Properties predicted by machine learning for known or invented materials:

crystal  space group  method  valence spin splitting coefficient α [eV Å]
F₇C₂NI₁₂  P1̄  ML-r²SCAN + SOC  0.0000